Estimated by a model fitted to DFT

According to estimated HSE06 hybrid DFT, the complex formed by a Te substitutional on O and a Mo substitutional on Ga in beta-Ga2O3 [No. 12] has an Eb for neutral defects (> 0 is attractive) of 0.3 eV.

According to surrogate HSE06 hybrid DFT, the complex formed by a Sr substitutional on Ga and a Be substitutional on Ga in cubic GaAs has an Eb for (Be(Ga)-Sr(Ga))^2- from Be(Ga)^1- + Sr(Ga)^1- (> 0 is attractive) of -0.05 eV.

According to ML-predicted r2SCAN meta-GGA, migration of the S interstitial in rhombohedral LiTaO3 (doubly negative) has a migration barrier of 1.25 eV.

According to surrogate HSE06 hybrid DFT, the complex formed by an Y substitutional on Hf and an As substitutional on Hf in m-HfO2 has an Eb for neutral defects (> 0 is attractive) of 3.54 eV.